Machine-learning estimates, not calculations

## cubic TbHg(111)/monoclinic AlWO₄(201̄) interface
ML-estimated r²SCAN+rVV10 results
remark: this method failed a lab check: work of separation
W_sep: 2.73 J/m^2

## Fd-3m YIr2(111) on Im-3m W(100)
ML-estimated r²SCAN+rVV10 results
W_sep: 4.64 J/m^2

## Pnma HfSi(210) on Pm-3m K3AuO(100)
ML-estimated r²SCAN+rVV10 results
remark: this method failed a lab check: work of separation
W_sep: 0.83 J/m^2

## tetragonal BaTiO₃(100)/trigonal SrZn₂As₂(101̄1) interface
ML-estimated r²SCAN+rVV10 results
W_sep: 1.22 J/m^2

## orthorhombic BaAg₂(112)/cubic YZn(110) interface
ML-estimated r²SCAN+rVV10 results
W_sep: 1.65 J/m^2

## Co(0001) in contact with FeSi-structured CoSi(110)
ML-estimated r²SCAN+rVV10 results
remark: this method has passed no lab check, and failed one on pairs that react
W_sep: 3.6 J/m^2

## orthorhombic LiC(011)/cubic ZnS(100) interface
ML-estimated r²SCAN+rVV10 results
W_sep: 0.84 J/m^2

## orthorhombic ZrSi₂(001)/hexagonal Ru(0001) interface
ML-estimated r²SCAN+rVV10 results
W_sep: 4.25 J/m^2

## cubic ScAs(100)/tetragonal Hf₃Te₂(001) interface
ML-estimated r²SCAN+rVV10 results
W_sep: 0.56 J/m^2

## cubic Pt(110)/orthorhombic YCrO₃(001) interface
ML-estimated r²SCAN+rVV10 results
remark: this method failed a lab check: work of separation
W_sep: 2.23 J/m^2

## cubic BP(110)/rhombohedral TlSbTe₂(0001) interface
ML-estimated r²SCAN+rVV10 results
W_sep: 0.51 J/m^2

## orthorhombic Pt₂Ge₃(201)/cubic Co₂FeSi(111) interface
ML-estimated r²SCAN+rVV10 results
W_sep: 3.52 J/m^2

## hexagonal WB₂(0001)/hexagonal SrIn₂P₂(0001) interface
ML-estimated r²SCAN+rVV10 results
remark: this method failed a lab check: work of separation
W_sep: 2.65 J/m^2

## P4/mmm Ba2Nb5O9(001) on P63/mmc TaS2(0001)
ML-estimated r²SCAN+rVV10 results
W_sep: 1.82 J/m^2

## Pm-3m TiRu(110) on Pm-3m ErMg(111)
ML-estimated r²SCAN+rVV10 results
W_sep: 3.09 J/m^2

## cubic CaO(100)/triclinic HfZrO₄(001) [baddeleyite (001)] interface
ML-estimated r²SCAN+rVV10 results
W_sep: 1.03 J/m^2